ML-r²SCAN predicts that BaBi₂Al₂O₇ (space group R32, No. 155) (remark: without LO-TO splitting) has a top optical phonon of 922 cm-1.

ML-r²SCAN+rVV10 predicts that monolayer phosphorene on In(001) has a unrelaxed work of separation of 0.5 J/m².

ML-r²SCAN+rVV10 predicts that a UI₃Cl(001) slab (space group C2/m, No. 12) has a surface energy of 0.1 J/m2.

an ML model of a learned potential gives amorphous Se65Y22Ta13 oxynitride with 18% N a density of 4.7 g/cm³.

ML-r²SCAN gives a Ba₂YBO₅(102) slab (space group I4/mcm, No. 140) an ionization energy of 3.8 eV.

ML-r²SCAN predicts that TlNiZn₄ (space group Pmn2₁, No. 31) has a plasma frequency of 5.0 eV.

ML-r²SCAN+rVV10 gives RbPt₂S₃ (space group R-3m, No. 166) a hole mass of 2.0 m_e.

ML-HSE06 + SOC gives AlP0.0625Sb0.9375/Al0.9375Ga0.0625Sb on Al0.0625Ga0.9375Sb(001) (remark: this method failed a lab check) a hole barrier from the first layer into the second of -0.1 eV.